Rough figures, taken from calculations and perturbed at random

Compound	Space group	System	Functional	Remark	Result
zinc-blende GaAs	F-43m	O_As-O_As pair	approximate HSE06	the host may rearrange around O_As–O_As(0)	transition level above valence band (+2/0) 0.1 eV
Hf0.5Zr0.5O2 in hafnia's polar orthorhombic form, with Hf and Zr in alternate (001) planes	-	single Si atom replacing Hf with Al on the Zr sublattice as its nearest neighbour	approximate HSE06	some electrons of Al_Zr–Si_Hf(-2) may be the host's own; some electrons of Al_Zr–Si_Hf(-3) may be the host's own	thermodynamic -2/-3 level above the valence band 5.04 eV
A-type La2O3	-	Y occupying one La site directly beside one H atom in an interstitial position	approximate HSE06	-	transition level above valence band (+1/-1) 3.64 eV
cuprite Cu2O	-	Zn on Cu's site next to interstitial H	approximate HSE06	-	thermodynamic +1/0 level above the valence band 0.19 eV
beta-Si3N4	P63/m	Ge-on-Si substitution and a vacant Si site side by side	approximate HSE06	Ge_Si–v_Si can rearrange into a lower defect	0/-1 level relative to the VBM 1.25 eV
monoclinic ZrO2	-	nearest-neighbour pair of one F atom in place of a host O atom and Cl at a site normally held by O	approximate HSE06	-	+1/0 charge-state transition energy above the VBM 5.04 eV
alpha-Al2O3	-	nearest-neighbor pair of substitutional nitrogen on the oxygen sublattice and a N_O substitution	approximate HSE06	the host may rearrange around N_O–N_O(+3)	E(+3/+2) − E_VBM 0.73 eV
h-BN	P63/mmc	missing boron atom	approximate HSE06	v_B can rearrange into a lower defect	transition level above valence band (-1/-2) 3.84 eV
diamond	-	vacant C site and Al at a site normally held by C on neighbouring sites	approximate HSE06	-	transition level above valence band (+1/0) 0.68 eV
quartz-type GeO2	-	Y on the Ge sublattice paired with Hf substituting for Ge at nearest-neighbour distance	approximate HSE06	Hf_Ge–Y_Ge(0) is lower with its parts further apart; Hf_Ge–Y_Ge(-1) is lower with its parts further apart	transition level above valence band (0/-1) 2.58 eV
α-quartz SiO2	-	C_Si-Cu_i pair	approximate HSE06	C_Si–Cu_i can rearrange into a lower defect	(+1/0) level measured from the valence band maximum 5.16 eV
rutile TiO2	P42/mnm	interstitial H adjacent to a single Ga atom replacing Ti	approximate HSE06	sensitive to the host's soft mode	ε(0/-1) − E_V 3.25 eV
wurtzite AlN	-	nearest-neighbor pair of a Zr_Al substitution and hafnium on the aluminum site	approximate HSE06	-	location of ε(+2/+1) above the valence band edge 3.39 eV
wurtzite ZnO	-	O vacancy paired with the O vacancy	approximate HSE06	-	ε(+2/0) referenced to the valence band edge 1.87 eV
bixbyite Sc2O3	-	nearest-neighbour pair of substitutional Al on the Sc site and a single Sc vacancy	approximate HSE06	the host may rearrange around Al_Sc–v_Sc(+2); the host may rearrange around Al_Sc–v_Sc(+1)	transition level above valence band (+2/+1) 0.94 eV
bromellite (BeO)	-	F-on-O substitution paired with the Li-on-Be substitution at nearest-neighbour distance	approximate HSE06	-	E(+1/0) − E_VBM 0.07 eV